Properties predicted by machine learning for materials that may not exist.

Task: estimate the ML-DFT-r2SCAN result for In<sub>2</sub>S<sub>7</sub>Si<sub>2</sub> in Imm2, #44.
Answer: mean linear thermal expansion at 300 K 9.1 ppm/K